1. AgGa$_2$AsSe$_2$ (space group I$\bar{4}$m2), N dopant on a Se site: ML-r2SCAN+rVV10 with HSE06 band edges (remark: further charges may be stable) E(0/−1) - E$_{VBM}$ 0.27 eV
2. InGa$_2$As$_3$ (space group Cc), Ga self-interstitial: ML-r2SCAN+rVV10 with HSE06 band edges (remark: further charges may be stable) E(+1/0) - E$_{VBM}$ 1.00 eV
3. ordered Hf$_{0.875}$Ti$_{0.125}$O$_2$ (space group P1), H interstitial: an ML model of the study of a defect (r2SCAN, against HSE06's band edges) (remark: further charges may be stable) defect formation energy (DFE) with E$_F$ at the center of the band gap, under defect-favoring growth conditions 0.35 eV
4. Cr$_4$AlTe$_3$ (space group Pm$\bar{3}$m): ML-r2SCAN+rVV10 estimated band gap 0.00 eV